compound & space group & theory & imaginary part of the interband dielectric function at 1.5 eV \\
\hline
tetragonal K$_2$Ru$_2$In$_7$ & P4, no. 75 & ML-r²SCAN & 15.3 \\
cubic ZrCu$_4$Ga & F$\bar{4}$3m, no. 216 & ML-r²SCAN & 57.4 \\
tetragonal Ba$_2$CaAu$_2$ & P4/mbm, no. 127 & ML-r²SCAN & 17.8 \\
Mn3Ru4Ga & Pmmm & ML-r²SCAN & 32.3 \\
Hf6RhGe2 & P-62m & ML-r²SCAN & 24.7 \\
orthorhombic In$_3$Al$_2$ & Cmmm, no. 65 & ML-r²SCAN & 34.3 \\
tetragonal Sr$_5$Zn$_2$Sn & I4/mcm, no. 140 & ML-r²SCAN & 15.9 \\
Na4In2O & I4/mmm & ML-r²SCAN & 16.8 \\
tetragonal Ti$_4$VAu$_3$ & P4/mmm, no. 123 & ML-r²SCAN & 22.0 \\
tetragonal RaIr$_2$Si$_2$ & P4/mmm, no. 123 & ML-r²SCAN & 13.9 \\
orthorhombic Ca$_3$In$_7$Au$_4$ & Cmc2$_1$, no. 36 & ML-r²SCAN & 31.2 \\
Pd7Si4Bi & C2/m & ML-r²SCAN & 24.9 \\
orthorhombic Hf$_2$CuAl$_3$ & Fmmm, no. 69 & ML-r²SCAN & 21.5 \\
tetragonal TiRu$_3$Al$_2$ & P4/mmm, no. 123 & ML-r²SCAN & 6.5 \\
Hf8Te2S & C2/m & ML-r²SCAN & 23.9 \\
orthorhombic Sc$_6$Ir$_5$Ga & Immm, no. 71 & ML-r²SCAN & 22.6 \\
monoclinic La$_3$In$_2$Au$_4$ & C2/m, no. 12 & ML-r²SCAN & 24.1 \\
tetragonal AlCr$_8$Ga$_{15}$Cu$_7$ & P$\bar{4}$m2, no. 115 & ML-r²SCAN & 30.9 \\
monoclinic Ca$_4$Cu$_4$Sn$_6$Pd$_5$Pt$_3$ & Cc, no. 9 & ML-r²SCAN & 20.3 \\
EuPt4Ga12 & Im-3 & ML-r²SCAN & 22.1 \\
cubic Y$_{12}$Zn$_6$Sn & Im$\bar{3}$, no. 204 & ML-r²SCAN & 24.4 \\
monoclinic WIn$_2$Rh$_2$ & C2/m, no. 12 & ML-r²SCAN & 26.9 \\
tetragonal WGaGe & I4/mmm, no. 139 & ML-r²SCAN & 14.3 \\
cubic V$_6$TiY & Pm$\bar{3}$, no. 200 & ML-r²SCAN & 29.7 \\